Output of a DFT surrogate for materials that may not exist.

[an ML model of a dielectric-dependent hybrid + SOC] junction between Sr0.5Pb0.5TiO3 and PbZrO3 grown on KTa0.5Sb0.5O3(001) (remark: this method failed a lab check): hole barrier from the first layer into the second = 0.12 eV
[an ML model of a dielectric-dependent hybrid + SOC] Ba0.5Pb0.5Hf0.25Ti0.75O3/Sr0.5Pb0.5SnO3 on BiSc0.75In0.25O3(001) (remark: this method failed a lab check): hole barrier from the first layer into the second = 0.13 eV
[an ML model of a dielectric-dependent hybrid + SOC] β-Al1.5In0.5O3/β-Al0.5Ga1.5O3 on β-Al0.25Ga1.75O3(010) (remark: this method failed a lab check): hole barrier from the first layer into the second = -0.31 eV
[an ML model of a dielectric-dependent hybrid + SOC] junction between LaLu0.75Sc0.25O3 and PbZr0.25Ge0.75O3 grown on SrTiO3(001) (remark: this method failed a lab check): hole barrier from the first layer into the second = -0.24 eV
[an ML model of a dielectric-dependent hybrid + SOC] junction between KTa0.75Nb0.25O3 and K0.5Ag0.5Ta0.25Nb0.75O3 grown on BaZrO3(001) (remark: this method failed a lab check): hole barrier from the first layer into the second = -0.16 eV
[an ML model of a dielectric-dependent hybrid + SOC] SrTi0.25Ge0.75O3/AgNbO3 on SrTiO3(001) (remark: this method failed a lab check): hole barrier from the first layer into the second = -0.76 eV
[an ML model of a dielectric-dependent hybrid + SOC] junction between β-(In0.125Ga0.875)2O3 and β-AlGaO3 grown on β-Al0.75In0.5Ga0.75O3(010) (remark: this method failed a lab check): hole barrier from the first layer into the second = -0.05 eV
[an ML model of a dielectric-dependent hybrid + SOC] junction between KTa0.75Nb0.25O3 and Ba0.5Sr0.5Sn0.75Ge0.25O3 grown on Ba0.5Sr0.5ZrO3(001) (remark: this method failed a lab check): hole barrier from the first layer into the second = 0.33 eV
[an ML model of a dielectric-dependent hybrid + SOC] junction between Ba0.5Pb0.5SnO3 and Sr0.5Pb0.5Sn0.5Ge0.5O3 grown on AgNbO3(001) (remark: this method failed a lab check): hole barrier from the first layer into the second = -0.35 eV
[an ML model of a dielectric-dependent hybrid + SOC] junction between β-Al1.25In0.5Ga0.25O3 and β-(Al0.375Ga0.625)2O3 grown on β-Ga2O3(001) (remark: this method failed a lab check): hole barrier from the first layer into the second = -0.05 eV
[an ML model of a dielectric-dependent hybrid + SOC] β-Al0.25Ga1.75O3/β-In0.5Ga1.5O3 on β-Al1.25In0.25Ga0.5O3(010) (remark: this method failed a lab check): hole barrier from the first layer into the second = -0.06 eV
[an ML model of a dielectric-dependent hybrid + SOC] junction between SrGeO3 and Y0.5Bi0.5ScO3 grown on Ba0.5Ca0.5Zr0.75Ti0.25O3(001) (remark: this method failed a lab check): hole barrier from the first layer into the second = -0.70 eV
[an ML model of a dielectric-dependent hybrid + SOC] junction between SrZr0.25Ti0.75O3 and Ca0.5Pb0.5TiO3 grown on LaGaO3(001) (remark: this method failed a lab check): hole barrier from the first layer into the second = -1.49 eV
[an ML model of a dielectric-dependent hybrid + SOC] junction between PbSnO3 and AgTaO3 grown on NaNbO3(001) (remark: this method failed a lab check): hole barrier from the first layer into the second = -0.07 eV
[an ML model of a dielectric-dependent hybrid + SOC] junction between Sr0.5Pb0.5TiO3 and PbSn0.5Ti0.5O3 grown on KTaO3(001) (remark: this method failed a lab check): hole barrier from the first layer into the second = 0.13 eV
[an ML model of a dielectric-dependent hybrid + SOC] junction between β-Al0.5In0.25Ga1.25O3 and β-AlIn0.25Ga0.75O3 grown on β-Al0.5Ga1.5O3(001) (remark: this method failed a lab check): hole barrier from the first layer into the second = 0.21 eV
[an ML model of a dielectric-dependent hybrid + SOC] junction between NaSbO3 and Ba0.5Sr0.5Hf0.25Ti0.75O3 grown on Sr0.5Ca0.5Zr0.5Ti0.5O3(001) (remark: this method failed a lab check): hole barrier from the first layer into the second = -0.82 eV
[an ML model of a dielectric-dependent hybrid + SOC] junction between β-Al0.5In0.5GaO3 and β-Lu1.5In0.25Ga0.25O3 grown on β-Al0.25Ga1.75O3(001) (remark: this method failed a lab check): hole barrier from the first layer into the second = -0.45 eV
[an ML model of a dielectric-dependent hybrid + SOC] β-Al0.25Ga1.75O3/β-LuInO3 on β-AlGaO3(001) (remark: this method failed a lab check): hole barrier from the first layer into the second = -0.73 eV
[an ML model of a dielectric-dependent hybrid + SOC] junction between KTa0.25Nb0.75O3 and K0.5Ag0.5NbO3 grown on LaInO3(001) (remark: this method failed a lab check): hole barrier from the first layer into the second = -0.16 eV
[an ML model of a dielectric-dependent hybrid + SOC] junction between LaAl0.5In0.5O3 and LaAl0.75Y0.25O3 grown on SrTiO3(001) (remark: this method failed a lab check): hole barrier from the first layer into the second = -0.11 eV
[an ML model of a dielectric-dependent hybrid + SOC] β-Al1.25In0.25Ga0.5O3/β-Al1.25In0.5Ga0.25O3 on β-Al1.25Ga0.75O3(−201) (remark: this method failed a lab check): hole barrier from the first layer into the second = -0.26 eV
[an ML model of a dielectric-dependent hybrid + SOC] junction between Sr0.5Pb0.5Zr0.75Ti0.25O3 and KTa0.75Nb0.25O3 grown on PbSnO3(001) (remark: this method failed a lab check): hole barrier from the first layer into the second = 0.76 eV
[an ML model of a dielectric-dependent hybrid + SOC] junction between SrZrO3 and YInO3 grown on KTa0.75Nb0.25O3(001) (remark: this method failed a lab check): hole barrier from the first layer into the second = -0.67 eV
[an ML model of a dielectric-dependent hybrid + SOC] junction between β-AlIn0.5Ga0.5O3 and β-Al0.75In0.5Ga0.75O3 grown on β-Ga2O3(010) (remark: this method failed a lab check): hole barrier from the first layer into the second = -0.09 eV
[an ML model of a dielectric-dependent hybrid + SOC] junction between β-(Al0.375Ga0.625)2O3 and β-(Al0.75Ga0.25)2O3 grown on β-Al0.25In0.5Ga1.25O3(010) (remark: this method failed a lab check): hole barrier from the first layer into the second = 0.19 eV
[an ML model of a dielectric-dependent hybrid + SOC] junction between Ba0.5Pb0.5Hf0.75Ti0.25O3 and K0.5Ag0.5NbO3 grown on NaTa0.75Sb0.25O3(001) (remark: this method failed a lab check): hole barrier from the first layer into the second = 0.36 eV
[an ML model of a dielectric-dependent hybrid + SOC] AgTaO3/PbSnO3 on Ba0.5Pb0.5Zr0.5Sn0.5O3(001) (remark: this method failed a lab check): hole barrier from the first layer into the second = 0.08 eV
[an ML model of a dielectric-dependent hybrid + SOC] junction between β-Ga2O3 and β-Al0.5In0.5GaO3 grown on β-Ga2O3(−201) (remark: this method failed a lab check): hole barrier from the first layer into the second = -0.41 eV
[an ML model of a dielectric-dependent hybrid + SOC] Ba0.5Sr0.5TiO3/YSc0.5In0.5O3 on PbSnO3(001) (remark: this method failed a lab check): hole barrier from the first layer into the second = 0.51 eV
[an ML model of a dielectric-dependent hybrid + SOC] junction between Ba0.5Pb0.5TiO3 and KTa0.5Nb0.5O3 grown on K0.5Ag0.5NbO3(001) (remark: this method failed a lab check): hole barrier from the first layer into the second = 0.89 eV
[an ML model of a dielectric-dependent hybrid + SOC] junction between NaNbO3 and PbHf0.25Sn0.75O3 grown on SrTiO3(001) (remark: this method failed a lab check): hole barrier from the first layer into the second = -0.75 eV